Q: What does ML-r2SCAN+rVV10, without spin-orbit coupling, averaged at 300 K, over all directions give for rhombohedral RaAg3B4PS11 (space group R-3m)?
A: The mean hole mass is 1.82 mₑ.

Q: What does ML-r2SCAN+U give for rhombohedral CdGaMoO4 (space group R3m)?
A: The hole mass is 4.6 m_e.

Q: What does ML-r2SCAN+U+rVV10 give for orthorhombic NH4V(HPO3)2 (space group Cmc2_1)?
A: The hole mass is 7.3 m_e.

Task: estimate the ML-r2SCAN+rVV10 result for ReCO4N3H6 (space group P-1).
Answer: hole mass 9.8 m_e

Task: estimate the ML-r²SCAN result for Tl2PtS2 (space group Pbam).
Answer: hole mass 0.49 m_e

Task: estimate the ML-r2SCAN+rVV10 result for triclinic PbLa2Te4 (space group P1).
Answer: hole mass 0.76 m_e

Task: estimate the ML-r²SCAN result for LiLa2VO6 (space group C2).
Answer: hole mass 3.9 m_e

Task: estimate the ML-r2SCAN+rVV10 result for orthorhombic NH4SnI3 (space group Pnma).
Answer: hole mass 0.76 m_e

Q: What does ML-r²SCAN give for monoclinic Cs2Rb6NaIn3F18 (space group Cc)?
A: The hole mass is 33 m_e.

Task: estimate the ML-r²SCAN result for cubic ordered CdSe0.75S0.25 (space group P-43m).
Answer: hole mass 0.81 m_e

Q: What does ML-r²SCAN give for rhombohedral Na4Sc3NpS8 (space group R-3m)?
A: The hole mass is 3.23 m_e.

Task: estimate the ML-r²SCAN result for monoclinic Ca2HgAsP (space group P2_1/m).
Answer: hole mass 0.293 m_e